Surrogate-model predictions

Crystal, Method, Ideal work of separation (W_sep) [J m-2]
fcc Rh (100)/orthorhombic HfSi2 (010) interface, estimated r2SCAN+rVV10, 5.5